* As2Be2Hg in Ibca, no. 73, (0 1 1) surface plane: ML-r2SCAN surface energy 0.36 J/m²
* anatase-structured TiO2 (001) with a Be (0001) overlayer: ML-r²SCAN+rVV10 with HSE06 band edges electron barrier 0.16 eV
* PbSc on amorphous ZrO2: ML-r2SCAN (remark: a learned potential made the glass) unrelaxed work of separation 2.61 J/m²
* Ga3W12Zr in P4_2/mbc, no. 135: ML-r2SCAN (remark: without LO-TO splitting) top optical phonon 273 cm⁻¹